Formula, Space group, Functional, Remark, Result
orthorhombic Tm(TeO3)Cl, "Pnma, no. 62", ML-DFT-r2SCAN, 4f levels left out, estimated band gap E_g 4.52 eV
GeSe(100)/GaAs(110) heterointerface, -, ML-r2SCAN+rVV10 with HSE06 band edges, -, ΔE_v (GeSe relative to GaAs) 0.01 eV